glassy HfNbLaZrOx (Hf:Nb:La:Zr = 64:25:7:4) by ML-r²SCAN with HSE06's shift (remark: a learned potential made the glass; this method failed a lab check) → predicted Tauc gap 4.43 eV
AlxGa1−xSb (x = 0.3125)/Al0.75Ga0.25As0.0625Sb0.9375, coherently strained to (001)-oriented InP by ML-HSE06 with spin–orbit coupling (remark: this method failed a lab check) → hole barrier from the first layer into the second 0.25 eV
BaSi(PO4)2 in C2/m, interstitial Ba, in the growth that favours it most by ML-r²SCAN with HSE06 band edges (remark: further charges may be stable) → formation energy with Fermi level in mid gap 5.33 eV
GaPo3U in P43212, tetragonal by ML-r²SCAN+rVV10 → predicted band gap 0.11 eV
BaPaNO6 in P-1 by ML-DFT (r2SCAN) → static dielectric constant 11.6
glassy AlHfSiOx (Al:Hf:Si = 64:19:17) by ML-DFT (r2SCAN) (remark: a learned potential made the glass) → static dielectric constant 9.4
β-Al0.25In0.25Ga1.5O3/β-AlGaO3, coherently strained to (010)-oriented β-Al0.25Ga1.75O3 by an ML model of a dielectric-dependent hybrid with spin–orbit coupling (remark: this method failed a lab check) → electron barrier from the first layer into the second 1.13 eV
Mg3Zn8 in C2/m, (110) surface by ML-DFT (r2SCAN) → surface energy 0.83 J/m²
Ga2AsP(001) [P-4m2] [zincblende (100)] grown on MoTe2(0001) [P63/mmc] by ML-r²SCAN+rVV10 with HSE06 band edges → valence offset (film less substrate) 0.58 eV
Bi8Sb2Se2Sn in P-6c2, hexagonal by ML-r²SCAN+rVV10 → predicted band gap 0.00 eV
glassy AlSiBOx (Al:Si:B = 56:36:8) by ML-DFT (r2SCAN) (remark: a learned potential made the glass) → static dielectric constant 6.05
BaxPb1−xSnO3 (x = 0.5)/BaxCa1−xSnO3 (x = 0.5), coherently strained to (001)-oriented SrSnO3 by an ML model of a dielectric-dependent hybrid with spin–orbit coupling (remark: this method failed a lab check) → hole barrier from the first layer into the second 0.70 eV
Y2PdGe3 in P4/mmm by ML-DFT (r2SCAN) → plasma frequency 3.99 eV
Fm-3m PbS(100) on Fd-3m Ge(100), fit 2 by ML-r²SCAN+rVV10 with HSE06 band edges → valence offset (film less substrate) -0.49 eV
CdMg3O14Ru4 in Pmna, orthorhombic by ML-DFT (r2SCAN) → shear modulus 93 GPa
glassy ZnTiCaOx (Zn:Ti:Ca = 61:30:9) by ML-r²SCAN+rVV10 (remark: a learned potential made the glass) → density 4.78 g/cm³